| Formula | Space group | Functional | Plasma frequency [eV] |
|---|---|---|---|
| Ta6VW | Fmmm | ML-DFT (r2SCAN) | 5.02 |
| tetragonal Pt4NiSn2Ge3 | P-4m2 | ML-DFT (r2SCAN) | 4.49 |
| rhombohedral Rh21Pt7Pd2CuCa15 | R-3m | ML-DFT (r2SCAN) | 3.12 |
| orthorhombic Pt2Co3Mn3 | Cmmm | ML-DFT (r2SCAN) | 4.15 |